Estimates for ideal, clean interfaces

Within estimated r2SCAN+rVV10, the NiSi(210)/Cr(110) interface (remark: this method has passed no lab check, and failed one on pairs that react) is found to have a work of separation W_sep of 3.67 J/m^2.
Within estimated r2SCAN+rVV10, the NiGe(011) [Pnma]/Ag2ZnSiO4(010) [Pc] interface (remark: this method failed a lab check: work of separation) is found to have a work of separation W_sep of 1.59 J/m^2.
the LaZn5(10-10) [P6/mmm]/YB4(100) [P4/mbm] interface was studied in estimated r2SCAN+rVV10, where its work of separation W_sep equals 2.47 J/m^2.
the Ag(110) [Fm-3m]/IrGe4(10-11) [P3_121] interface was studied in estimated r2SCAN+rVV10, where its work of separation W_sep equals 1.66 J/m^2.
the MgS(100) [Fm-3m]/NbRuSb(110) [F-43m] interface was studied in estimated r2SCAN+rVV10, where its work of separation W_sep equals 1.08 J/m^2.
Within estimated r2SCAN+rVV10, P6/mmm ZrB2(0001) on Fm-3m Fe3Al(100) is found to have a work of separation W_sep of 5.77 J/m^2.
the TiRu(100) [Pm-3m]/RbErO2(10-14) [R-3m] interface was studied in estimated r2SCAN+rVV10 (remark: this method failed a lab check: work of separation), where its work of separation W_sep equals 1.65 J/m^2.
the BaAg2(011) [Imma]/TiC(100) [Fm-3m] interface was studied in estimated r2SCAN+rVV10, where its work of separation W_sep equals 1.3 J/m^2.